Surrogate-model predictions for possibly hypothetical materials (not first-principles results).

Calculations on amorphous TaLaAlOxNy (Ta:La:Al = 42:37:21, O:N = 80:20) with ML-r2SCAN+rVV10 (remark: a learned potential made the glass) yield a formation energy per atom of -3.00 eV/atom.
With ML-r2SCAN+rVV10, we obtain for Ge17As40Sb13Se30 glass (remark: a learned potential made the glass) a formation energy per atom of -0.01 eV/atom.